Approximate values: calculated results with some random noise added.

Evaluating the electron barrier from the lower sheet into the upper for GeS on PtSTe with approximate r²SCAN+rVV10 with HSE06 band edges gives about 0.51 eV.
If approximate HSE06 is used for Sr_Zr-Ta_Zr in monoclinic zirconium dioxide (remark: the host may rearrange around Sr_Zr–Ta_Zr(+1)), the resulting metastable transition level below conduction band (+1/0) is 3.5 eV.
Next is I4/mmm La2O2Te(102) on P-3m1 SrZn2P2(10-11), where approximate r²SCAN+rVV10 with HSE06 band edges puts the conduction offset (film less substrate) at about 0.90 eV.
In the case of cubic BeSe (110)/cubic HfO2 (110), the conduction offset (film less substrate) from approximate r²SCAN+rVV10 with HSE06 band edges is about 0.86 eV.
The value we adopt for the approximate HSE06 migration barrier (in all three dimensions) of Cr diffusing interstitially in zinc selenide (ZnSe) (q = +2, unpaired electrons: 4) is 1.3 eV.
In approximate r²SCAN, the binding energy (positive if they attract) (Ga_As(0) + Ga_As(+1) → Ga_As–Ga_As(+1)) associated with Ga_As-Ga_As in gallium arsenide (GaAs) is about 1.0 eV.
Modelling C_O-Mg_Hf in o-hafnia (Pca2_1) with approximate HSE06, one finds that the binding energy (positive if they attract) (Fermi level at mid-gap) is 2.5 eV.
Method: approximate HSE06; property: binding energy (positive if they attract) (between neutral defects); structure: Y_Zr-v_O in ordered Hf0.5Zr0.5O2 (Pc, an ordered alloy); value: 4.01 eV.
Estimated migration barrier (in all three dimensions) for Ge migration by the interstitial mechanism in Y2O3 (Ia-3, bixbyite, charge +4) (approximate r²SCAN): 1.92 eV.
With approximate HSE06, the binding energy (positive if they attract) (between neutral defects) for In_Si-Co_i in silicon (Si) is 1.3 eV.
This section concerns Zn0.9375Cd0.0625Te/Zn0.875Mg0.125Te on Zn0.875Mg0.125Te(001), whose electron barrier from the first layer into the second in approximate HSE06+SOC is about -0.1 eV.
The short answer is that the approximate HSE06 metastable transition level above valence band (+7/+6) for N_O-v_O in anatase (titanium dioxide) (remark: N_O–v_O(+7) may not be converged; a level of N_O–v_O may be missing) is 2.2 eV.
In the case of Ta on Zr's site next to interstitial O in monoclinic ZrO2 (P21/c), the binding energy (positive if they attract) (between neutral defects) from approximate HSE06 is about 1.73 eV.
